1. In0.3125Al0.6875Sb–In0.5Al0.125Ga0.375As0.125Sb0.875 heterointerface, (001) orientation, at the in-plane lattice constant of InAs: ML-HSE06 + spin-orbit coupling (remark: this method failed a lab check) conduction band lineup (In0.5Al0.125Ga0.375As0.125Sb0.875 measured from In0.3125Al0.6875Sb) -0.57 eV
2. Al0.6875Ga0.3125P0.625Sb0.375–Al0.0625Ga0.9375As heterointerface, (001) orientation, at the in-plane lattice constant of GaAs: ML-HSE06 + spin-orbit coupling (remark: this method failed a lab check) conduction band lineup (Al0.0625Ga0.9375As measured from Al0.6875Ga0.3125P0.625Sb0.375) -0.08 eV